Rough figures, taken from calculations and perturbed at random

compound & space group & system & theory & remark & result \\
\hline
GaN & - & substitutional Ca on the Ga site neighboring substitutional Ca on the Ga site & approximate HSE06 hybrid DFT & - & binding energy E$_b$ (neutral pair from neutral constituents, positive = bound) 0.44 eV \\
HfZrO4 & Pc & F on O's site next to W on Hf's site, an ordered alloy & approximate HSE06 hybrid DFT & - & binding energy E$_b$ (Fermi level at the host's own trapped hole's level, positive = bound) -0.56 eV \\
sinoite (Si$_2$N$_2$O) & - & substitutional C on the N site neighboring interstitial H & approximate HSE06 hybrid DFT & C_N–H_i(-2) is lower with its parts further apart & binding energy E$_b$ ((C$_\text{N}$–H$_\text{i}$)$^{-2}$ formed from C$_\text{N}^{-1}$ + H$_\text{i}^{-1}$, positive = bound) -0.78 eV \\
bixbyite In2O3 & Ia-3 & Al on In's site next to Mg on In's site & approximate HSE06 hybrid DFT & the host may rearrange around Al_In–Mg_In(+2); the host may rearrange around Mg_In(+1) & binding energy E$_b$ (Fermi level at the host's own trapped hole's level, positive = bound) -0.27 eV \\
CuAu-type InGaAs$_2$ & - & substitutional S on the As site neighboring substitutional Si on the In site, an ordered alloy & approximate HSE06 hybrid DFT & - & binding energy E$_b$ (neutral pair from neutral constituents, positive = bound) -0.78 eV \\
α-quartz SiO$_2$ & - & substitutional Mg on the Si site neighboring substitutional S on the O site & approximate HSE06 hybrid DFT & - & binding energy E$_b$ ((Mg$_\text{Si}$–S$_\text{O}$)$^{-2}$ formed from Mg$_\text{Si}^{-2}$ + S$_\text{O}^{0}$, positive = bound) 0.7 eV \\
4H-SiC & - & substitutional B on the Si site neighboring a C antisite on the Si site & approximate HSE06 hybrid DFT & - & binding energy E$_b$ (neutral pair from neutral constituents, positive = bound) -0.05 eV \\
InGaZnO4 & P2/m & Li on Zn's site next to N on O's site, an ordered alloy & approximate HSE06 hybrid DFT & the host may rearrange around Li_Zn–N_O(+6); Li_Zn–N_O(+6) may not be converged; N_O(+5) may not be converged & binding energy E$_b$ ((Li$_\text{Zn}$–N$_\text{O}$)$^{+6}$ formed from Li$_\text{Zn}^{+1}$ + N$_\text{O}^{+5}$, positive = bound) 1.27 eV \\
zinc-blende SiGe & - & substitutional P on the Ge site neighboring interstitial F, an ordered alloy & approximate HSE06 hybrid DFT & F_i can rearrange into a lower defect & binding energy E$_b$ ((P$_\text{Ge}$–F$_\text{i}$)$^{0}$ formed from P$_\text{Ge}^{+1}$ + F$_\text{i}^{-1}$, positive = bound) 0.58 eV \\
2H-WSe$_2$ & - & substitutional O on the Se site neighboring substitutional O on the Se site & approximate HSE06 hybrid DFT & - & binding energy E$_b$ (Fermi level at the valence band maximum, positive = bound) 0.22 eV \\
β-Ga2O3 & C2/m & C on O's site next to a vacancy of O & approximate HSE06 hybrid DFT & - & binding energy E$_b$ (Fermi level in the middle of the gap, positive = bound) -0.32 eV \\
α-Al$_2$O$_3$ & R$\bar{3}$c & substitutional La on the Al site neighboring substitutional Si on the Al site & approximate HSE06 hybrid DFT & - & binding energy E$_b$ ((La$_\text{Al}$–Si$_\text{Al}$)$^{-1}$ formed from La$_\text{Al}^{0}$ + Si$_\text{Al}^{-1}$, positive = bound) 0.59 eV \\
β-Si3N4 & P63/m & C on Si's site next to P on Si's site & approximate HSE06 hybrid DFT & C_Si–P_Si(-5) can rearrange into a lower defect; C_Si–P_Si(-5) has rearranged away from the named sites; the host may rearrange around C_Si–P_Si(-5); C_Si–P_Si(-5) may not be converged; some electrons of C_Si–P_Si(-5) may be the host's own; some electrons of P_Si(-3) may be the host's own & binding energy E$_b$ ((C$_\text{Si}$–P$_\text{Si}$)$^{-5}$ formed from C$_\text{Si}^{-2}$ + P$_\text{Si}^{-3}$, positive = bound) 0.59 eV \\
Si & - & substitutional Zn neighboring interstitial Na & approximate HSE06 hybrid DFT & - & binding energy E$_b$ (neutral pair from neutral constituents, positive = bound) 1.69 eV \\
rutile SnO$_2$ & - & substitutional Ga on the Sn site neighboring substitutional Ga on the Sn site & approximate HSE06 hybrid DFT & - & binding energy E$_b$ ((Ga$_\text{Sn}$–Ga$_\text{Sn}$)$^{-1}$ formed from Ga$_\text{Sn}^{-1}$ + Ga$_\text{Sn}^{0}$, positive = bound) 0.13 eV \\
baddeleyite-type HfO$_2$ & - & substitutional Mg on the Hf site neighboring substitutional Ta on the Hf site & approximate HSE06 hybrid DFT & - & binding energy E$_b$ ((Mg$_\text{Hf}$–Ta$_\text{Hf}$)$^{-1}$ formed from Mg$_\text{Hf}^{-2}$ + Ta$_\text{Hf}^{+1}$, positive = bound) 0.64 eV \\